Estimates, from a fitted model

Working with Y2Hf2Mo7O28? Remember its ML-estimated band gap is 3.7 electron volts.